{"compound": "NaTaO3(001)/Al(111) interface", "method": "ML-r2SCAN+rVV10", "remark": "this method failed a lab check", "work of separation [J/m²]": 1.08}
{"compound": "Ga-terminated Ti2GaC(0001)/Au(111) interface", "method": "ML-r2SCAN+rVV10", "remark": "this method failed a lab check", "work of separation [J/m²]": 2.54}
{"compound": "W-terminated W2B(001)/Pb(111) interface", "method": "ML-r2SCAN+rVV10", "remark": "this method failed a lab check", "work of separation [J/m²]": 2.54}
{"compound": "Sn-terminated SrSnO3(010)/Pb(001) interface", "method": "ML-r2SCAN+rVV10", "remark": "this method failed a lab check", "work of separation [J/m²]": 0.84}
{"compound": "Ti(0001) on Ta2O5(110) (B-type pentoxide structure)", "method": "ML-r2SCAN+rVV10", "remark": "this method failed a lab check", "work of separation [J/m²]": 3.03}
{"compound": "Al(001) on TaN-ended Ta2N(10−11) (ε-Fe2N structure)", "method": "ML-r2SCAN+rVV10", "remark": "this method failed a lab check", "work of separation [J/m²]": 2.43}
{"compound": "Bi2O3(−101)/CuAu(101) interface", "method": "ML-r2SCAN+rVV10", "remark": "this method failed a lab check", "work of separation [J/m²]": 0.75}
{"compound": "W(110) on W2C(111) (ζ-Fe2N structure)", "method": "ML-r2SCAN+rVV10", "remark": "this method failed a lab check", "work of separation [J/m²]": 4.64}
{"compound": "LiF(001)/Li(110) interface", "method": "ML-r2SCAN+rVV10", "remark": "this method failed a lab check", "work of separation [J/m²]": 0.22}
{"compound": "PdSi(011)/Al3Sc(111) interface", "method": "ML-r2SCAN+rVV10", "remark": "this method failed a lab check", "work of separation [J/m²]": 2.35}
{"compound": "Ir(111) on Si-ended Mo3Si(110) (A15 structure)", "method": "ML-r2SCAN+rVV10", "remark": "this method failed a lab check", "work of separation [J/m²]": 4.52}
{"compound": "YOF(0001)/Fe(110) interface", "method": "ML-r2SCAN+rVV10", "remark": "this method failed a lab check", "work of separation [J/m²]": 0.56}
{"compound": "Cd(0001) on Sr-ended SrZrO3(101) (orthorhombic perovskite structure)", "method": "ML-r2SCAN+rVV10", "remark": "this method failed a lab check", "work of separation [J/m²]": 0.69}
{"compound": "Co(0001) on W5Si3(101) (W5Si3 structure)", "method": "ML-r2SCAN+rVV10", "remark": "this method failed a lab check", "work of separation [J/m²]": 4.34}
{"compound": "Mo-terminated SrMoO3(001)/Rh(001) interface", "method": "ML-r2SCAN+rVV10", "remark": "this method failed a lab check", "work of separation [J/m²]": 2.93}
{"compound": "MgAl2O4(001)/Cd(0001) interface", "method": "ML-r2SCAN+rVV10", "remark": "this method failed a lab check", "work of separation [J/m²]": 0.47}
{"compound": "B-terminated Ta2B(001)/Ir(001) interface", "method": "ML-r2SCAN+rVV10", "remark": "this method failed a lab check", "work of separation [J/m²]": 5.94}
{"compound": "LiYF4(112)/Na(110) interface", "method": "ML-r2SCAN+rVV10", "remark": "this method failed a lab check", "work of separation [J/m²]": 0.31}
{"compound": "CaO(001)/Mo(110) interface", "method": "ML-r2SCAN+rVV10", "remark": "this method failed a lab check", "work of separation [J/m²]": 1.07}
{"compound": "CeO2(110)/Au(111) interface", "method": "ML-r2SCAN+rVV10", "remark": "this method failed a lab check", "work of separation [J/m²]": 0.79}
{"compound": "rutile-type SiO2(100)/Ag(111) interface", "method": "ML-r2SCAN+rVV10", "remark": "this method failed a lab check", "work of separation [J/m²]": 0.37}
{"compound": "Ti-terminated Ti2SnC(0001)/Ga(010) interface", "method": "ML-r2SCAN+rVV10", "remark": "this method failed a lab check", "work of separation [J/m²]": 3.69}
{"compound": "CaZrO3(001)/V(110) interface", "method": "ML-r2SCAN+rVV10", "remark": "this method failed a lab check", "work of separation [J/m²]": 2.51}
{"compound": "Tl(0001) on ZrO2-ended BaZrO3(001) (cubic perovskite structure)", "method": "ML-r2SCAN+rVV10", "remark": "this method failed a lab check", "work of separation [J/m²]": 0.59}